Machine-learning estimates, not calculations

Calculations on the rhombohedral GaF3(01-12)/cubic KH(100) interface with ML-r2SCAN+rVV10 yield an ideal work of separation of 0.52 J m-2.

With ML-r2SCAN+rVV10, we obtain for the orthorhombic Hf3AlN(001)/orthorhombic Ag5SbS4(110) interface (remark: this method failed a lab check: work of separation) an ideal work of separation of 2.45 J m-2.

With ML-r2SCAN+rVV10, we obtain for the cubic YIr2(100)/cubic SrO(100) interface (remark: this method failed a lab check: work of separation) an ideal work of separation of 1.81 J m-2.

Calculations on the trigonal Ti3O(10-10)/hexagonal Ti2AlC(0001) interface with ML-r2SCAN+rVV10 yield an ideal work of separation of 3.55 J m-2.

With ML-r2SCAN+rVV10, we obtain for Ca(001) on top of MgB-terminated MgB2(10−14) (remark: this method has passed no lab check, and failed one on pairs that react) an ideal work of separation of 1.87 J m-2.

With ML-r2SCAN+rVV10, we obtain for the hexagonal Ti2GaN(0001)/tetragonal ZnP2(001) interface (remark: this method failed a lab check: work of separation) an ideal work of separation of 2.78 J m-2.

With ML-r2SCAN+rVV10, we obtain for the hexagonal Cr2AlC(0001)/orthorhombic TiGe2(111) interface an ideal work of separation of 3.88 J m-2.

With ML-r2SCAN+rVV10, we obtain for the cubic ErMg(100)/hexagonal TaSi2(10-11) interface an ideal work of separation of 3.32 J m-2.

Calculations on the trigonal Ta2N(11-2-1)/cubic ThTe(111) interface with ML-r2SCAN+rVV10 yield an ideal work of separation of 2.33 J m-2.

Calculations on the hexagonal YB2(10-10)/SiO2(101) [P41212] interface with ML-r2SCAN+rVV10 (remark: this method failed a lab check: work of separation) yield an ideal work of separation of 2.88 J m-2.

Calculations on the hexagonal MoP(10-11)/rhombohedral NdAlO3(10-14) interface with ML-r2SCAN+rVV10 (remark: this method failed a lab check: work of separation) yield an ideal work of separation of 1.54 J m-2.

With ML-r2SCAN+rVV10, we obtain for Fm-3m Rh(111) on P212121 ZnO2H2(010) (remark: this method failed a lab check: work of separation) an ideal work of separation of 1.57 J m-2.

Calculations on the cubic Li2S(110)/orthorhombic SrSnO3(001) interface with ML-r2SCAN+rVV10 yield an ideal work of separation of 1.37 J m-2.

With ML-r2SCAN+rVV10, we obtain for R-3m NaLuS2(0001) on P63/mmc CuScO2(10-10) an ideal work of separation of 0.49 J m-2.

With ML-r2SCAN+rVV10, we obtain for Pm-3m RuAl(100) on R-3m PdCoO2(01-12) an ideal work of separation of 3.13 J m-2.

With ML-r2SCAN+rVV10, we obtain for P63/mmc Ti2GaN(0001) on I4/mcm CoSn2(101) an ideal work of separation of 3.71 J m-2.

With ML-r2SCAN+rVV10, we obtain for the rhombohedral LaCuO3(11-20)/cubic LiZn(110) interface an ideal work of separation of 3.61 J m-2.

With ML-r2SCAN+rVV10, we obtain for the orthorhombic Zr3AlN(001)/cubic SrCl2(111) interface (remark: this method failed a lab check: work of separation) an ideal work of separation of 0.54 J m-2.

Calculations on the tetragonal TiAl3(101)/orthorhombic ZrSi2(001) interface with ML-r2SCAN+rVV10 yield an ideal work of separation of 2.95 J m-2.

Calculations on the cubic LaB6(111)/cubic CuAu3(111) interface with ML-r2SCAN+rVV10 yield an ideal work of separation of 2.03 J m-2.

With ML-r2SCAN+rVV10, we obtain for La(111) on top of W2C(101) (remark: this method has passed no lab check, and failed one on pairs that react) an ideal work of separation of 3.24 J m-2.

With ML-r2SCAN+rVV10, we obtain for Pnnm NiSb2(101) on P-3m1 Er2O2Se(0001) (remark: this method failed a lab check: work of separation) an ideal work of separation of 0.59 J m-2.

With ML-r2SCAN+rVV10, we obtain for I41md TaAs(001) on P212121 BaGeO3(001) (remark: this method failed a lab check: work of separation) an ideal work of separation of 1.13 J m-2.

With ML-r2SCAN+rVV10, we obtain for the tetragonal Bi2O2Se(101)/monoclinic BiS2(10-1) interface an ideal work of separation of 0.69 J m-2.

With ML-r2SCAN+rVV10, we obtain for the tetragonal Hf3Si2(100)/cubic HfO2(110) interface (remark: this method failed a lab check: work of separation) an ideal work of separation of 2.13 J m-2.

Calculations on the hexagonal Pd2Si(0001)/tetragonal Pt3Ge(101) interface with ML-r2SCAN+rVV10 yield an ideal work of separation of 3.13 J m-2.

Calculations on P63/mmc Ta2AlC(0001) on I4/mcm Zr2Si(211) with ML-r2SCAN+rVV10 yield an ideal work of separation of 4.54 J m-2.

With ML-r2SCAN+rVV10, we obtain for the orthorhombic Hf3AlN(001)/hexagonal Tb(10-10) interface an ideal work of separation of 2.78 J m-2.

With ML-r2SCAN+rVV10, we obtain for the cubic CoSi(100)/cubic Mo3Al2C(100) interface an ideal work of separation of 3.72 J m-2.

Calculations on the orthorhombic Ag3Sn(001)/tetragonal SrGa4(112) interface with ML-r2SCAN+rVV10 yield an ideal work of separation of 1.3 J m-2.

Calculations on the cubic ZnRh2O4(100)/hexagonal InN(11-20) interface with ML-r2SCAN+rVV10 yield an ideal work of separation of 2.67 J m-2.

With ML-r2SCAN+rVV10, we obtain for the hexagonal Ru(10-10)/cubic HoHg(110) interface an ideal work of separation of 3.61 J m-2.